amorphous Si64Ti29Al7 oxynitride with 28% N
functional: ML-r²SCAN
remark: a learned potential made the glass
ε(0): 9

amorphous SiZrOxNy (Si:Zr = 97:3, O:N = 50:50)
functional: ML-r²SCAN
remark: a learned potential made the glass
ε(0): 6.5

RbSi₃SnSbTe₆Se₃ (P1̄, No. 2), at 300 K
functional: ML-r²SCAN+rVV10
lattice contribution to thermal conductivity in the isotopically pure limit: 0.4 W/m·K

bilayer MgGa2Se6
functional: ML-r²SCAN+rVV10
remark: this method failed a lab check
work of separation W_sep: 0.27 J/m2

SrS (100) (Fm3̄m) on top of TaRuSb (110) (F4̄3m)
functional: ML-r²SCAN+rVV10 with HSE06 band edges
VBO (film relative to the substrate): -2.3 eV

Zn₂SnSe₄ (I4̄2m, No. 121)
functional: ML-HSE06+D3
static relative permittivity: 9

Ta4Ag (I4/m), (310) surface
functional: ML-r²SCAN
vacuum work function: 4.5 eV

YCN₃ (P1̄, No. 2)
functional: ML-HSE06
remark: without LO-TO splitting
ω_max(Γ): 2218 cm⁻¹

amorphous SiZrOxNy (Si:Zr = 69:31, O:N = 26:74)
functional: ML-r²SCAN+rVV10
remark: a learned potential made the glass
Young's modulus of elasticity: 174 GPa

PdAs2 on Si(111)
functional: ML-r²SCAN with HSE06 band edges
remark: this method failed a lab check
n-type SBH: 0.6 eV

AgInTe₂ (001) (I4̄2d) on top of ZnSe (110) (F4̄3m)
functional: ML-r²SCAN+rVV10 with HSE06 band edges
VBO (film relative to the substrate): 0.8 eV

GaP₀.₃₇₅Sb₀.₆₂₅/In₀.₃₁₂₅Al₀.₆₈₇₅As₀.₄₃₇₅Sb₀.₅₆₂₅ heterojunction, strained to InAs (110)
functional: ML-HSE06+SOC
remark: this method failed a lab check
CBO (second layer relative to the first layer): 0.6 eV

Al (Fm3̄m, No. 225), dilute solid solution of selenium
functional: ML-r²SCAN
solution energy E_sol (elemental solute reference): 1.0 eV

Si3O3(PO4)2 (P-1), at 300 K
functional: ML-r²SCAN
lattice contribution to thermal conductivity in the isotopically pure limit: 5 W/m·K

Rb3Lu2Bi3W6O28 (P2/c)
functional: ML-HSE06
optical permittivity ε_opt: 4.0

BiAl₀.₂₅Y₀.₇₅O₃/KTa₀.₅Nb₀.₅O₃ heterojunction, strained to SrTiO₃ (001)
functional: an ML model of a dielectric-dependent hybrid+SOC
remark: this method failed a lab check
VBO (first layer relative to the second layer): 1.1 eV